However they are worded, all statements below give machine-learned estimates of the named method's results, not calculations or measurements. Some random noise has been added.

In the ML-predicted DFT-HSE06 description of the chromium-tungsten pair (Cr_Ge–W_i) in germanium, the complex binding energy (> 0 is attractive) for neutral pair from neutral constituents is 2.8 eV.
The short answer is that the ML-predicted r2SCAN+rVV10 work of separation (relaxed separated slabs minus the joined interface, per unit area, with the impurity on its preferred side) for HfO2 (-111) (baddeleyite type) coated with Pt (111), with Al impurities at 5.7e14 cm⁻² at the boundary (remark: this method failed a lab check: a work of adhesion's change between two substrates) is about 1.9 J m⁻².
Result for P occupying one Si site placed at the VGe2 (CrSi2 type)-on-Si (001) interface (remark: an idealized interface), ML-predicted DFT-r2SCAN level, interface segregation energy (referenced to the dopant inside the semiconductor, negative if the best interface site attracts it): -0.9 eV.
Going by ML-predicted DFT-r2SCAN, the dopant segregation energy (best interface site relative to the semiconductor interior, negative if the interface is preferred) for interstitial Au at the plane of contact between V3Rh and SiGe (001) (remark: an idealized interface) should be about -3.11 eV.
The total neutral-cluster binding energy obtained with ML-predicted DFT-HSE06 for the dopant-decorated vacancy InN3V in diamond cubic silicon is about 8.6 eV.
With ML-predicted DFT-HSE06, the pairing energy for neutral defects (positive means attraction) for a complex of S incorporated on the Si sublattice and F in an interstitial position in zinc-blende Si0.5Ge0.5 (F-43m, an ordered alloy) is 1.12 eV.
System: the Au (001)/delafossite-type PtCoO2 (01-12) interface after the addition of S at an areal density of 2.3 nm^-2 (remark: not checked against measurements); functional: ML-predicted DFT-r2SCAN; work of separation (relaxed separated slabs minus the joined interface, per unit area, with the impurity on its preferred side): 1.1 J m⁻².
According to ML-predicted DFT-HSE06, the pairing energy (isolated defects minus complex) for neutral defects for a vacancy of As next to interstitial N in zinc-blende GaAs (F-43m) equals 4.5 eV.
In the case of In (101) bonded to sinoite-type Si2N2O (010) with 1/3 ML of C in between (remark: this method failed its lab check), the work of separation (relaxed separated slabs minus the joined interface, per unit area, with the impurity on its preferred side) from ML-predicted r2SCAN+rVV10 is 1.3 J m⁻².
